# Output of a DFT surrogate for possibly hypothetical materials (not calculations)

Calculations on AsBiMg2O6 in Cmcm with ML-HSE06 hybrid DFT yield an ion-clamped dielectric constant of 3.37.

With ML-HSE06 hybrid DFT, we obtain for Mg2MoO6U in R3 an ion-clamped dielectric constant of 4.52.

With ML-HSE06 hybrid DFT, we obtain for NiAlSbO5 in C2/c an ion-clamped dielectric constant of 3.50.

With ML-r²SCAN+U+rVV10 and HSE06, we obtain for Ge5Se14Si6Zn2 in Ibam an ion-clamped dielectric constant of 8.1.

Calculations on SrCaB4Pb2O12 in Pm with ML-r2SCAN meta-GGA yield an ion-clamped dielectric constant (r²SCAN) of 3.79.

Calculations on DyO7P2Rb in P21/c with ML-HSE06, on the structure from r²SCAN yield an ε∞ (HSE06) of 2.43.

Calculations on lutetium niobate (LuNbO4) in C2/c with ML-HSE06 hybrid DFT yield an ion-clamped dielectric constant of 4.35.

With ML-HSE06 hybrid DFT, we obtain for As2BaMoO8 in P-3 an ion-clamped dielectric constant of 3.37.

Calculations on Ga4O9V2 in C2/m with ML-r2SCAN meta-GGA yield an ion-clamped dielectric constant (r²SCAN) of 4.49.

Calculations on barium orthostannate (Ba2SnO4) in Imm2 with ML-r2SCAN meta-GGA yield an ion-clamped dielectric constant (r²SCAN) of 4.00.

Calculations on CrO56P16Zr7 in P-1 with ML-r2SCAN meta-GGA yield an ion-clamped dielectric constant of 2.95.

With ML-r2SCAN meta-GGA, we obtain for Ca2YFeO5 in Cmc21 an ion-clamped dielectric constant of 4.23.

With ML-r2SCAN meta-GGA, we obtain for O4RhTa in R-3 an ion-clamped dielectric constant of 7.63.

Calculations on Ca2CuO4Ra in C2 with ML-HSE06 hybrid DFT yield an ion-clamped dielectric constant of 4.08.

Calculations on Mn2S5Sb2 in C2/m with ML-PBEsol+U, on the structure from r²SCAN+rVV10 yield an ion-clamped dielectric constant of 13.9.

Calculations on BaFe4O8Zn in P-31m with ML-HSE06 hybrid DFT yield an ion-clamped dielectric constant of 4.28.